Estimated by a model fitted to DFT

rhombohedral RbSmSe2(0001) on a cubic SnTe(100) substrate / surrogate r2SCAN+rVV10 / work of interfacial separation 0.29 J m⁻²
cubic TiRu(100) on a rhombohedral Sb(01-15) substrate / surrogate r2SCAN+rVV10 / work of interfacial separation 3.11 J m⁻²
hexagonal NdGa2(10-11) on an α-Pt2Si(100) substrate / surrogate r2SCAN+rVV10 / work of interfacial separation 2.85 J m⁻²
hexagonal Cd(0001) on an orthorhombic CrB(021) substrate / surrogate r2SCAN+rVV10 / work of interfacial separation 2.56 J m⁻²
pyrochlore Ca2Ta2O7(110) on an orthorhombic SrSnO3(001) substrate / surrogate r2SCAN+rVV10 / work of interfacial separation 1.15 J m⁻²
antiperovskite Ti3AlN(100) on a 1:2 ordered perovskite Ba3MgNb2O9(01-11) substrate / surrogate r2SCAN+rVV10 (remark: this method failed a lab check: work of separation) / work of interfacial separation 3.33 J m⁻²
hexagonal La(0001) on a tetragonal PdHg(110) substrate / surrogate r2SCAN+rVV10 / work of interfacial separation 2.41 J m⁻²
D03 LaMg3(111) on a tetragonal W2B(101) substrate / surrogate r2SCAN+rVV10 / work of interfacial separation 3.08 J m⁻²
hexagonal Zn(10-10) on a hexagonal K3Bi(0001) substrate / surrogate r2SCAN+rVV10 (remark: this method failed a lab check: work of separation) / work of interfacial separation 0.6 J m⁻²
hexagonal NbN(10-11) on a tetragonal FeNi(101) substrate / surrogate r2SCAN+rVV10 / work of interfacial separation 3.67 J m⁻²
fcc Pt(111) on a cubic YZn(111) substrate / surrogate r2SCAN+rVV10 / work of interfacial separation 4.33 J m⁻²
monoclinic Hf2Te(001) on a rhombohedral LiPb(10-11) substrate / surrogate r2SCAN+rVV10 / work of interfacial separation 1 J m⁻²
Fm-3m TiC(100) on I4/mmm TaNi2(110) / surrogate r2SCAN+rVV10 / work of interfacial separation 3.44 J m⁻²
Pnma Ca2GeO4(100) on R-3m B(11-20) / surrogate r2SCAN+rVV10 / work of interfacial separation 3.03 J m⁻²
Cd(0001) on S-ended Ti2SC(0001) (211 MAX structure) / surrogate r2SCAN+rVV10 (remark: this method has passed no lab check, and failed one on pairs that react) / work of separation (WoS) 1.22 J m⁻²
fcc Au(110) on a tetragonal Bi2OS2(001) substrate / surrogate r2SCAN+rVV10 (remark: this method failed a lab check: work of separation) / work of interfacial separation 0.9 J m⁻²
β′-TaRu(101) on a cubic LaMg(110) substrate / surrogate r2SCAN+rVV10 / work of interfacial separation 2.81 J m⁻²
rhombohedral RbSmS2(10-11) on a trigonal HfS2(0001) substrate / surrogate r2SCAN+rVV10 / work of interfacial separation 0.24 J m⁻²
orthorhombic BaCl2(100) on a monoclinic V2O5(001) substrate / surrogate r2SCAN+rVV10 / work of interfacial separation 0.25 J m⁻²
hexagonal Ru7B3(11-20) on a tetragonal HfH2(112) substrate / surrogate r2SCAN+rVV10 / work of interfacial separation 4.56 J m⁻²
γ′-Cu3Al(100) on an A15 Nb3Au(110) substrate / surrogate r2SCAN+rVV10 / work of interfacial separation 3.77 J m⁻²
orthorhombic Zr2Se(010) on a bcc V(110) substrate / surrogate r2SCAN+rVV10 / work of interfacial separation 3.48 J m⁻²
hexagonal Mg(0001) on a tetragonal Ir3Si(101) substrate / surrogate r2SCAN+rVV10 / work of interfacial separation 3.54 J m⁻²
tetragonal Nb5Si3(110) on a fcc Al(110) substrate / surrogate r2SCAN+rVV10 / work of interfacial separation 3.4 J m⁻²